{"compound": "a-SiO2–ZrO2–B2O3 (66.7 mol% SiO2, 30.8 mol% ZrO2, 2.6 mol% B2O3)", "method": "ML-r²SCAN with HSE06's shift", "remark": "a learned potential made the glass; this method failed a lab check", "estimated Tauc gap [eV]": 5.86}
{"compound": "a-SiO2–Y2O3 (88.9 mol% SiO2, 11.1 mol% Y2O3)", "method": "ML-r²SCAN with HSE06's shift", "remark": "a learned potential made the glass; this method failed a lab check", "estimated Tauc gap [eV]": 6.65}